Machine-learning estimates, not calculations

We ran ML-predicted HSE06 on the Nb_In substitutional defect next to one P atom in place of a host In atom in zinc-blende InP (remark: shallow levels aren't counted) and found that its ε(+4/+3) above the valence band maximum is 0.08 eV.
When carbon on the aluminum site next to gallium in place of one aluminum atom in wurtzite AlN (P63mc) is calculated with estimated HSE06 (remark: shallow levels aren't counted), the position of the +2/+1 level above the VBM is 0.29 eV.
We ran estimated HSE06 on tin at a silicon site paired with a V_Si vacancy in β-Si3N4 (remark: shallow levels aren't counted) and found that its 0/-1 level relative to the VBM is 1.31 eV.
When the B-on-In substitution and the Ag_In substitutional defect on neighbouring sites in bixbyite In2O3 is calculated with surrogate HSE06 (remark: shallow levels aren't counted), the transition level above valence band (+2/+1) is 0.26 eV.